Predictions of a model fitted to DFT for materials that may not exist (not calculations)

We ran ML-DFT-r2SCAN on non-crystalline Zr–Al–Si–Hf–O–N (22 at.% Zr, 6.3 at.% Al, 4.9 at.% Si, 1.7 at.% Hf, 61.8 at.% O and 3.3 at.% N) (remark: a learned potential made the glass) and found that its ε(0) is 17.8.

When Na(110) on WO3(001) (monoclinic tungsten trioxide structure) is calculated with ML-r2SCAN+rVV10 with HSE06 band edges, the n-type Schottky barrier is 0.02 eV.